Machine-learning estimates for possibly hypothetical materials (not calculations).

[ML-r2SCAN] LuScAl2O6 in P21/m, no. 11, for T = 300 K: v_median of heat-carrying phonons = 3.89 km/s
[ML-r2SCAN+rVV10] La4As2Te3 in C2/m, no. 12, for T = 300 K: phonon frequency below which 90% of the heat is carried = 96 cm^-1
[ML-r2SCAN] Y2AlSbO7 in Imma, no. 74: elastic modulus c33 = 352 GPa
[ML-r2SCAN+rVV10] Au3In20NbSe32 in Cm, no. 8: cohesive energy = 3.38 eV/atom